CsReH3N (room temperature) — ML-estimated Debye temperature: 201 K
ZnCu2BaTe4 (space group I-42m) (room temperature) — ML-estimated lattice contribution to the thermal conductivity: 1.50 W m⁻¹ K⁻¹
B2GaMn2 (room temperature) — ML-estimated Young's modulus: 213 GPa
Pnma NaFe(SeS3)2 (room temperature) — ML-estimated E_g: 1.7 electronvolts